Predictions of a model fitted to DFT (not first-principles results):

According to ML-HSE06 on a learned potential's paths, Te migration by the vacancy mechanism in In2Te3 [R-3m] (charge: -2, path: the easiest) has a migration barrier of 0.83 eV.

At the ML-HSE06 with spin–orbit coupling level, the InxGa1−xSb (x = 0.1875)/In0.8125Al0.0625Ga0.125As heterojunction on InAs(001) (remark: this method failed a lab check) shows an electron barrier from the first layer into the second of -0.74 eV.

According to ML-r²SCAN+rVV10, amorphous germanium-selenium (57 at.% Ge and 43 at.% Se) (remark: a learned potential made the glass) has a density of 4.85 g/cm³.

According to ML-r2SCAN, Cs12SrI14 [R-3] has a shear modulus of 4.52 GPa.

According to ML-r2SCAN, the (110) surface of FePtBe2 [P4/mmm] has a surface energy of 2.21 J/m2.

According to ML-r²SCAN+rVV10, amorphous Pt47Ti22Ba21La10 oxide (remark: a learned potential made the glass) has a formation energy of -2.42 eV/atom.

According to ML-r²SCAN with HSE06 band edges, the interface between Sc5Sn3 and c-BN(001) (remark: this method failed a lab check) has an electron barrier of 3.10 eV.

At the ML-HSEsol level, MgAs2TiTe4 [C2/c] (remark: without LO-TO splitting) shows a top optical phonon of 270 cm-1.